Estimates for ideal, clean interfaces

Within ML-predicted r²SCAN+rVV10, Fd-3m Bi2Ru2O7(100) on I-42m Cu2ZnGeS4(001) (remark: this method failed a lab check: work of separation) is found to have an interface separation energy of 1.34 J/m².